# Properties predicted by machine learning

We ran ML-r²SCAN+rVV10 on the tetragonal HgCdTe$_{2}$(001) [zincblende (100)]/tetragonal NdOBr(001) interface and found that its dipole potential step across the interface is 0.03 eV. When the hexagonal LaCu$_{2}$(0001)/hexagonal SrCuAs(11-20) interface, fit 3 is calculated with ML-r²SCAN+rVV10, the dipole potential step across the interface is 0.97 eV. When the orthorhombic Ni$_{2}$Ge(001)/orthorhombic Bi$_{2}$SiO$_{5}$(110) interface is calculated with ML-r²SCAN+rVV10, the dipole potential step across the interface is 1.37 eV. When the orthorhombic CoB(001)/cubic BaF$_{2}$(111) interface is calculated with ML-r²SCAN+rVV10, the dipole potential step across the interface is 1.74 eV.